Estimated by a model fitted to DFT

When a Ce(001) coating on SiC(110) (zinc blende structure) is calculated with ML-r2SCAN+rVV10 (remark: this method failed its lab check), the ideal work of separation is 3.2 J m⁻².

When Pmna PdP2O6(010) on I4/mmm Ca4As2O(101) is calculated with ML-r2SCAN+rVV10, the ideal work of separation is 1.27 J m⁻².